Machine-learning estimates, not calculations

{"compound": "rock-salt HoS(100)/tetragonal CuAl₂(211)", "method": "estimated r2SCAN+rVV10", "work of separation [J m⁻²]": 1.47}
{"compound": "tetragonal FePd(101)/PbFCl-type BaHBr(001)", "method": "estimated r2SCAN+rVV10", "remark": "this method failed a lab check: work of separation", "work of separation [J m⁻²]": 0.58}
{"compound": "P-3m1 MgI2(0001) on Fm-3m K2SiF6(111)", "method": "estimated r2SCAN+rVV10", "work of separation [J m⁻²]": 0.16}
{"compound": "hexagonal Nb₂GaC(10-10)/cubic K₂PtCl₆(110)", "method": "estimated r2SCAN+rVV10", "remark": "this method failed a lab check: work of separation", "work of separation [J m⁻²]": 1.5}